# ML estimates for real and hypothetical materials (not first-principles results)

Calculations on Ni3CuSi6 [R-3m] with ML-r²SCAN yield a universal elastic anisotropy index of 0.82.